crystal	space group	theory	refractive index at 589 nm (along c)
Sr₂As₂O₇	Pnma	ML-r2SCAN shifted to the HSE06 gap	1.70
Si₄₀C₃₉	I-4	ML-r2SCAN shifted to the HSE06 gap	2.68